Surrogate-model predictions

crystal, symmetry, case, functional, E_bind for EF at the VBM (positive means attraction) [eV]
IGZO, P2/m, "lanthanum substituting for gallium neighboring rhenium substituting for zinc, ordered arrangement of the alloy atoms", estimated HSE06, -0.31